Values estimated by a neural network for real and hypothetical materials (not first-principles results)

formula; symmetry; theory; result
Y₂CuGa₃; Pmm2; ML-r2SCAN, from the Fermi surface; mean free-carrier plasma frequency ω_pl 4.43 eV
La3AlP2Se2O5; P-1; ML-r2SCAN; m_e* 1.05 mₑ